Estimates, from a fitted model

Columns: ML-estimated average atomic volume [Å³ per atom]; ML-estimated Youngs modulus [GPa]; ML-estimated formation energy [eV/atom]
C₇AsClF₄ 14.7, 11.6, -0.45
PtIn₃ (P6₃/mmc, #194) 22, 89, -0.42
NaTiLaO₄ 13.2, 149, -3.26
Zn₃F₂O₂ 11.1, 124, -2.16
CdCa₂KGeAs₃ 26, 62, -0.76
CuCaH₈F₄O₄ 9.1, 53, -1.73
BCaCoN 12.2, 190, -0.89
SnPt₂Ce 21, 111, -0.97